Predictions of a model fitted to DFT for materials that may not exist (not first-principles results).

| crystal | space group | system | functional | result |
|---|---|---|---|---|
| TcGe | I4₁/amd | (116) face | ML-r2SCAN | work function 4.58 eV |
| MoNbCl₄ | Cmc2₁ | (110) face | ML-r2SCAN | surface energy 0.09 J/m² |